A fitted model's guesses for materials that may not exist

* TaLa on an amorphous HfSiO₄ substrate: ML-r²SCAN (remark: a learned potential made the glass) unrelaxed work of separation 2.25 J/m²
* largely disordered HfW on an amorphous Al₂O₃ substrate, with 7 interfacial O atoms per nm²: ML-r²SCAN (remark: a learned potential made the glass) unrelaxed work of separation 2.96 J/m²
* RhZn on an amorphous Al₂O₃ substrate: ML-r²SCAN (remark: a learned potential made the glass) unrelaxed work of separation 1.07 J/m²
* crystalline Hf₃NiN₄ on an amorphous Al₂O₃ substrate: ML-r²SCAN (remark: a learned potential made the glass) unrelaxed work of separation 1.37 J/m²
* CoTa on an amorphous HfO₂ substrate, with 2 interfacial O atoms per nm²: ML-r²SCAN (remark: a learned potential made the glass) unrelaxed work of separation 3.38 J/m²
* Ti₃Pb on an amorphous HfSiO₄ substrate: ML-r²SCAN (remark: a learned potential made the glass) unrelaxed work of separation 1.10 J/m²
* crystalline HfRhC₂ on an amorphous Al₂O₃ substrate: ML-r²SCAN (remark: a learned potential made the glass) unrelaxed work of separation 1.92 J/m²
* Al₃W on an amorphous HfO₂ substrate: ML-r²SCAN (remark: a learned potential made the glass) unrelaxed work of separation 1.91 J/m²
* crystalline TiWN₂ on an amorphous HfO₂ substrate, with 4.5 interfacial O atoms per nm²: ML-r²SCAN (remark: a learned potential made the glass) unrelaxed work of separation 4.66 J/m²
* largely disordered Sr₃Ni on an amorphous Al₂O₃ substrate: ML-r²SCAN (remark: a learned potential made the glass) unrelaxed work of separation 2.81 J/m²
* WTc₃ on an amorphous HfSiO₄ substrate: ML-r²SCAN (remark: a learned potential made the glass) unrelaxed work of separation 1.59 J/m²
* AlMg on an amorphous HfO₂ substrate: ML-r²SCAN (remark: a learned potential made the glass) unrelaxed work of separation 1.97 J/m²
* largely disordered HfPb on an amorphous HfO₂ substrate, with 4.5 interfacial O atoms per nm²: ML-r²SCAN (remark: a learned potential made the glass) unrelaxed work of separation 3.59 J/m²
* largely disordered Al₃Pt on an amorphous HfSiO₄ substrate: ML-r²SCAN (remark: a learned potential made the glass) unrelaxed work of separation 1.60 J/m²
* Tc₃Rh on an amorphous HfO₂ substrate: ML-r²SCAN (remark: a learned potential made the glass) unrelaxed work of separation 2.33 J/m²
* IrNi on an amorphous HfSiO₄ substrate: ML-r²SCAN (remark: a learned potential made the glass) unrelaxed work of separation 1.06 J/m²
* crystalline Zr3Ti on amorphous ZrO2: ML-r²SCAN (remark: a learned potential made the glass) unrelaxed work of separation 4.51 J/m²
* Os₃Mo on an amorphous HfSiO₄ substrate: ML-r²SCAN (remark: a learned potential made the glass) unrelaxed work of separation 1.43 J/m²
* largely disordered Be₃Ta on an amorphous HfO₂ substrate: ML-r²SCAN (remark: a learned potential made the glass) unrelaxed work of separation 3.62 J/m²
* Ni₃Mo on an amorphous ZrO₂ substrate, with 7 interfacial O atoms per nm²: ML-r²SCAN (remark: a learned potential made the glass) unrelaxed work of separation 2.77 J/m²
* Ti3In on amorphous HfO2: ML-r²SCAN (remark: a learned potential made the glass) unrelaxed work of separation 2.86 J/m²
* HfY on an amorphous SiO₂ substrate: ML-r²SCAN (remark: a learned potential made the glass) unrelaxed work of separation 3.14 J/m²
* WPb on an amorphous SiO₂ substrate: ML-r²SCAN (remark: a learned potential made the glass) unrelaxed work of separation 0.11 J/m²
* crystalline Ti3MoN4 on amorphous Al2O3: ML-r²SCAN (remark: a learned potential made the glass) unrelaxed work of separation 1.28 J/m²
* Cr₃Zr on an amorphous ZrO₂ substrate: ML-r²SCAN (remark: a learned potential made the glass) unrelaxed work of separation 3.63 J/m²
* crystalline NbVN₂ on an amorphous HfO₂ substrate, with 7 interfacial O atoms per nm²: ML-r²SCAN (remark: a learned potential made the glass) unrelaxed work of separation 3.98 J/m²
* crystalline Zr on an amorphous HfSiO₄ substrate, with 7 interfacial O atoms per nm²: ML-r²SCAN (remark: a learned potential made the glass) unrelaxed work of separation 1.93 J/m²
* crystalline Cu₃Ta on an amorphous ZrO₂ substrate: ML-r²SCAN (remark: a learned potential made the glass) unrelaxed work of separation 2.76 J/m²
* ScZr on amorphous HfO2 with 7 O/nm² between them: ML-r²SCAN (remark: a learned potential made the glass) unrelaxed work of separation 3.45 J/m²
* CoAu on an amorphous SiO₂ substrate: ML-r²SCAN (remark: a learned potential made the glass) unrelaxed work of separation 0.09 J/m²
* VSb on an amorphous ZrO₂ substrate: ML-r²SCAN (remark: a learned potential made the glass) unrelaxed work of separation 0.68 J/m²
* Os₃Be on an amorphous ZrO₂ substrate: ML-r²SCAN (remark: a learned potential made the glass) unrelaxed work of separation 2.87 J/m²